Q: What does ML-r²SCAN give for Zr2AuN (Cmcm)?
A: The plasma frequency is 3.28 eV.

Q: What does ML-r²SCAN give for orthorhombic V4RuIr5 (Cmc21)?
A: The plasma frequency is 3.33 eV.

Task: estimate the ML-r²SCAN result for monoclinic Sr2GaAl (P2/c).
Answer: plasma frequency 2.29 eV

Task: estimate the ML-r²SCAN result for orthorhombic Y3Pd4In4 (Immm).
Answer: plasma frequency 3.79 eV